Machine-learning estimates, not calculations

garnet Y3Al5O12, 0 state of diffusing Ge interstitials by ML-predicted HSE06 -> energy barrier for diffusion (excluding formation) 0.59 eV
AlAs (space group F-43m), Pd atom at an interstitial site [0], zinc-blende by surrogate r2SCAN -> hopping barrier for long-range diffusion 0.44 eV
rutile SnO2, substitutional Sb on the Sn sublattice next to interstitial N by ML-HSE06 (remark: shallow levels aren't counted) -> +3/+2 transition level relative to the CBM (downward) 1.98 eV
wurtzite ZnO (space group P63mc), 1NN complex of one Ag atom in place of a host Zn atom with the Zn monovacancy by ML-HSE06 (remark: shallow levels aren't counted) -> 0/-1 level relative to the VBM 0.87 eV
Y2O3 (space group Ia-3), Mn migration by the vacancy mechanism, bixbyite, on Y's site, paired with a vacancy of Y, charge +1 by surrogate HSE06 -> migration barrier 2.79 eV
Si2N2O (space group Cmc21), F on O's site next to Sc on Si's site by estimated HSE06 -> energy gain upon F_O(+1) + Sc_Si(-1) → F_O–Sc_Si(0) 1.84 eV
bixbyite In2O3, Si_In-K_i pair by estimated HSE06 -> stabilization energy of the pair in Si_In(+1) + K_i(+1) → Si_In–K_i(+2) 0.1 eV
bulk 2H-MoS2, complex of Mg occupying one Mo site and H at an interstitial site at nearest-neighbour separation by ML-HSE06 -> complex binding energy for total charge -1 1.43 eV
zinc-blende GaAs (space group F-43m), Mg on Ga's site next to interstitial Ni by ML-estimated HSE06 (remark: shallow levels aren't counted) -> E(0/-1) − E_VBM 0.55 eV
monoclinic HfO2, first-neighbour pair formed by the Si_Hf substitutional defect and one Mn atom in an interstitial position by ML-predicted HSE06 (remark: shallow levels aren't counted) -> +4/+3 thermodynamic level below the CBM 4.22 eV
zinc-blende SiC, single P atom replacing C paired with Zn at a site normally held by Si at nearest-neighbour distance by ML-HSE06 -> binding energy for all-neutral constituents 2.72 eV
WSe2 (space group P63/mmc), Cu on interstitial sites in charge state +2, bulk 2H by ML-r2SCAN -> activation energy for migration 0.73 eV
hafnon, HfSiO4, P_O–V_O complex [-1] by surrogate r2SCAN -> migration barrier 4.04 eV
wurtzite BeO (space group P63mc), 1NN complex of a single Li interstitial with a single C atom replacing O by ML-estimated HSE06 (remark: shallow levels aren't counted) -> transition level for +3/+2 relative to the VBM 1.84 eV
InGaZnO4 (space group P2/m), substitutional Ga on the Zn site next to the Ba_Ga substitutional defect, an ordered alloy by ML-HSE06 (remark: shallow levels aren't counted) -> transition level below conduction band (+1/0) 2.15 eV
α-Al2O3 (space group R-3c), Hf_Al-Se_O pair by estimated HSE06 -> binding energy of the complex formed via Hf_Al(+1) + Se_O(0) → Hf_Al–Se_O(+1) 0.16 eV